Within ML-r2SCAN, trigonal C1 N1 Pt2 V4 in P-3m1, No. 164 is found to have an unscreened Drude plasma frequency ħω_p of 4.62 eV.